Estimates, from a fitted model

For each compound: ML-estimated Young's modulus [GPa]; ML-estimated melting point [kelvins]; ML-estimated mean atomic volume [Å³]
GaMnMo, 221 1600 14.27
Li0.91Nb0.09C, 75 1100 11.33
Hf0.52Zr0.48B2, 536 3500 10.00
Ta3.4Ti4.6O0.02, 88 1800 17.73
Sc2Te3O12, 190 1500 12.04
Hf0.71Zr0.29B2, 536 3600 9.95
V4CoC3, 337 2200 9.82
BaH6Zr6O4, 157 1800 12.36
KEu(FeN)4, 144 1500 13.48
LaB2PPt2, 191 1900 14.79
Er5P4, 128 2400 22.5
CdK5Tm3O8, 95 1600 16.85
GeAu, 78 680 18.70
Al8Ni5, 227 1600 13.81
Zr1.95V0.05AlC, 219 2200 16.94
MnSi2, 291 1500 12.21
TbRu2CN, 250 1900 13.04
V2AgN, 202 1800 12.18
EuEr0.5Lu1.5Se4, 77 1800 26.2
RhBeCu2, 180 1400 11.28
Cs3P11H9Na3, 23.7 570 20.8
Al3InSbP3, 96 1500 23.5
Y5Mn12Mg5Fe4Ge6, 131 1400 17.12
Y2ZnGe2, 145 1800 21.0
MgIn3, 29.2 600 24.4
Li2Ni12As7, 127 1300 13.00
Ta0.1Fe0.9, 221 1700 12.38
Mn0.49Ni0.51Ga, 153 1200 13.04
Al2Ti2O7, 218 1800 11.16
YB6.1As0.1, 198 2600 9.89
TiIr0.0608Ni1.4592Al5, 189 1500 14.93
Ti0.41Zr0.59C0.97, 418 3400 12.14